Estimated by a model fitted to DFT

| compound | case | functional | complex binding energy with E_F at the host's own trapped hole's level [eV] |
|---|---|---|---|
| polar orthorhombic HfO2 | W on the Hf sublattice and a single Ca atom replacing Hf side by side | ML-estimated HSE06 | 0.39 |